Approximate values: calculated results with some random noise added.

The approximate DFT-HSE06 result for the metastable transition level below conduction band (+6/+5) of the (Va_{O}–N_{O}) defect complex in anatase TiO2 (#141) (remark: a level of N_O–v_O may be missing) is 1.5 eV.
What does approximate DFT-HSE06 give for the transition level above valence band (+2/0) of the (H_{i}–Sn_{In}) defect complex in CuAu-I ordered InGaAs2 (#115, ordered alloy phase)? about 0.91 eV.
Note that the approximate DFT-HSE06 binding energy (positive if they attract) (between neutral defects) for the (F_{N}–Ca_{Ga}) defect complex in wurtzite GaN is about 3.74 eV.
This section concerns substitutional B on Ge or Si sites at the Ge/Si(110) interface (areal density 1.59 × 10¹⁴ cm⁻²), whose segregation energy (from the interior of Ge) in approximate DFT-HSE06 is about 0.20 eV.
When the SrTiO3(100) (Pm-3m)/OsAs2(101) (Pnnm) interface is treated with approximate r2SCAN+rVV10, the work of separation is 1.21 J/m².
If approximate r2SCAN+rVV10 with HSE06 band edges is used for the MoS2(0001) (R3m)/PbO(100) (Pbcm) heterointerface, the resulting valence offset (film less substrate) is 0.23 eV.
In the case of 1L-ZrSe2/1L-GaSe (remark: this method failed a lab check: barrier for holes), the hole barrier from the lower sheet into the upper from approximate r2SCAN+rVV10 with HSE06 band edges is about -0.49 eV.
The entry for La on Hf's site next to Sc on Hf's site in HfZrO4 (Pc, an ordered alloy) (remark: the host may rearrange around La_Hf–Sc_Hf(0)) records the approximate DFT-HSE06 metastable transition level below conduction band (0/-1) as about 4.21 eV.
System: the Pb2ZrTiO6(100) (I4mm) [perovskite (110)]/CsPbF3(110) (Pm-3m) heterointerface; functional: approximate r2SCAN+rVV10 with HSE06 band edges; conduction offset (film less substrate): 1.04 eV.
The segregation energy from the bulk that approximate r2SCAN (VASP, relaxed) assigns to sample 4 of Si0.5Ge0.5 contacted by amorphous Ti0.33(Si,Ge)0.67 with the Si atom at site 1 of plane 4 (adjacent to 1 Ge and 3 Si) replaced by S is about -0.50 eV.
Next is diffusion of interstitial Ga in rhombohedral LaAlO3 (#167, q=+3), where approximate DFT-r2SCAN puts the upper bound on the migration barrier (in all three dimensions) at 0.41 eV.
